Calculated results with some random noise added

Si replacing a Hf atom next to substitutional Y on the Hf sublattice in monoclinic HfO2 in P21/c was studied in approximate HSE06 (remark: the host may rearrange around Y_Hf(+1)), where its binding energy (attraction positive) for Si_Hf(+1) + Y_Hf(+1) → Si_Hf–Y_Hf(+2) equals 0.6 eV.

Substitutional Si on the Ga site next to the Cd_Ga substitutional defect in wurtzite GaN was studied in approximate HSE06, where its binding energy of the pair in charge state +1 equals 0.17 eV.

Within approximate r2SCAN, Cl migration by the interstitial mechanism in Si2N2O in Cmc21 (orthorhombic, charge +1) is found to have a kinetic barrier to long-range diffusion (along [0 0 1]) of 0.58 eV.

Within approximate r2SCAN, Ar in interstitial configuration in charge state 0 in hafnon, HfSiO4 is found to have a migration barrier (along [0 0 1]) of 0.13 eV.

Within approximate HSE06, one Ga atom in place of a host Si atom paired with the Si vacancy at nearest-neighbour distance in 4H-SiC in P63mc (remark: Ga_Si–v_Si(0) can rearrange into a lower defect; Ga_Si–v_Si(-1) can rearrange into a lower defect; Ga_Si–v_Si can rearrange into a lower defect) is found to have a transition level above valence band (0/-1) of 0.57 eV.

Within approximate HSE06, N on O's site in alpha-quartz SiO2 in P3221 is found to have a location of ε(0/-1) above the valence band edge of 3.94 eV.

C on N's site next to interstitial H in β-Si3N4 was studied in approximate HSE06, where its ε(0/-2) referenced to the valence band edge equals 4.42 eV.

Within approximate r2SCAN, migration of interstitial arsenic in SnO2 in P42/mnm (rutile, charge +5) is found to have an energy barrier for diffusion (excluding formation) (along [0 0 1]) of 0.93 eV.

Within approximate HSE06, the V_Se-V_Se pair in zinc-blende ZnSe is found to have a Fermi-level-dependent binding energy at the conduction band's bottom of 0.26 eV.

Vacancy-assisted Na on Cd sites (with V_Cd) [-3] in CdTe (zinc-blende) was studied in approximate r2SCAN (remark: The guest and the vacancy have formal charges of one sign, so they may repel, and be kept together only by the definition; In r2SCAN a form with the empty site further from the guest, or the host further rearranged, lies up to 0.2 eV below the lowest compact form), where its migration energy (in all three dimensions) equals 0.77 eV.

The Zn_In-Zn_In complex in bixbyite In2O3 was studied in approximate HSE06, where its binding energy (attraction positive) for Zn_In(0) + Zn_In(0) → Zn_In–Zn_In(0) equals 1.27 eV.

Te substituting for Si with substitutional Zn on the Si site as its nearest neighbour in diamond cubic Si was studied in approximate HSE06, where its binding energy (Fermi level at mid-gap) equals 2.5 eV.